Approximate values from a learned model for real and hypothetical materials.

ML-r²SCAN run on Sr₂Mg₁₆Zn intermetallic in R3m finished: estimated band gap = 0.0 eV
ML-r²SCAN+rVV10 run on MgMoN₂(101̄0)/Se(101̄0) (remark: this method failed a lab check) finished: work of separation per unit area = 1.2 J/m^2
ML-r²SCAN+rVV10 run on TbHg(100)/Cu(111) (remark: this method failed a lab check) finished: work of separation per unit area = 3.0 J/m^2
ML-r²SCAN run on amorphous Si79Ti14In7 oxide (remark: a learned potential made the glass) finished: DC dielectric constant = 5.2
ML-r²SCANh run on LiBeAl2Sb3 in P63 finished: ε(0) = 12
ML-r²SCAN+rVV10 with HSE06 band edges run on LiNbO₃(112̄0) covered by Au(111) finished: n-type SBH = 1.3 eV
ML-r²SCAN run on thallium tin oxide (Tl₂SnO₃) in Pnma finished: estimated band gap = 1.4 eV
ML-r²SCAN+rVV10 run on Pt₂AsS₅ in Cm finished: enthalpy of formation = -0.3 eV/atom
ML-r²SCAN run on barium cobalt phosphide (BaCo₂P₂) in I4/mmm finished: compression modulus = 91 GPa
ML-r²SCAN with HSE06 band edges run on SiS₂ in P2₁/c, interstitial H, at the defect's most favorable μ limit (remark: further charges may be stable) finished: formation energy ΔE_f with the Fermi level at the center of the bandgap = 1.7 eV
ML-r²SCAN run on scandium tantalum oxide (ScTaO₄) in P2/c finished: compression modulus = 190 GPa
ML-HSE run on Y₄Cr₄SiO₂₀ in Imm2 finished: estimated band gap = 3.1 eV
ML-HSE run on Ag₂Zn₂SiO₅ in P2₁, Be at the Zn position (remark: further charges may be stable) finished: (0/-1) CTL above the VBM = 2.5 eV
ML-r²SCAN+rVV10 with HSE06 band edges run on InF₃(0001)/AlAs(100) interface finished: E_v(InF₃) - E_v(AlAs) = -5.4 eV
ML-r²SCAN run on Pd₂As contact on ZnO(101̄0) finished: interface energy E_int = 1.2 J/m^2
ML-r²SCAN run on BaHf on top of a-HfO₂, with 4.5 interfacial O atoms per nm² (remark: a learned potential made the glass) finished: unrelaxed work of adhesion = 2.8 J/m^2
ML-r²SCAN run on La solute in Ti at 400 K finished: GB segregation free energy = -0.5 eV
ML-r²SCAN+rVV10 run on BaGeP in P2₁/m finished: estimated band gap = 0.0 eV
ML-r²SCAN+U+rVV10 run on zirconium tin oxide (ZrSnO₃) in R3̄ finished: enthalpy of formation = -2.7 eV/atom
an ML model of the study of adsorption in HSE06+D4 (starting from r²SCAN's structures) run on Sc₆Cu₅In intermetallic in Cmmm, (111)-oriented surface finished: H adsorption energy (HSE06+D4) = -1.1 eV
ML-r²SCAN run on CePd₂B₂C in I4/mmm finished: enthalpy of formation = -0.6 eV/atom
ML-r²SCAN run on NpTl2Ag2Ge4S9 in P-1 finished: ion-clamped dielectric constant (r²SCAN) = 7.5
ML-r²SCAN run on SrGe₄O₉ in P321 finished: effective mass of electrons = 0.4 m_e
ML-HSE run on NaTl2PO4 in Pmn21 finished: estimated band gap = 2.7 eV
ML-r²SCAN run on Ca₂GaON in P4/nmm finished: enthalpy of formation = -1.8 eV/atom
ML-r²SCAN run on Co₃Ir on top of a-ZrO₂, with 4.5 interfacial O atoms per nm² (remark: a learned potential made the glass; this method failed a lab check) finished: metal gate effective work function = 5.0 eV
ML-HSE run on CsGaSe2 in I-42d finished: ion-clamped dielectric constant = 4.7
ML-r²SCAN and r²SCAN+rVV10 run on CdSe in P3221 finished: ion-clamped dielectric constant = 8
ML-r²SCAN with HSE06 band edges run on strontium scandium oxide (Sr₃Sc₂O₆) in I4/mmm, F at the O position (remark: further charges may be stable) finished: (+1/0) CTL above the VBM = 3.5 eV
ML-DD-RSH-CAM run on barium selenide (BaSe₂) in C2/c, C at the Se position (remark: further charges may be stable) finished: (0/-1) CTL above the VBM = 2.0 eV
ML-r²SCAN run on Ir in Fm3̄m, Ge in dilute solid solution finished: impurity solution energy relative to its pure element = 0.5 eV
ML-r²SCAN run on Zr₄ZnHg₃Rh₉ intermetallic in P6̄m2 finished: enthalpy of formation = -0.6 eV/atom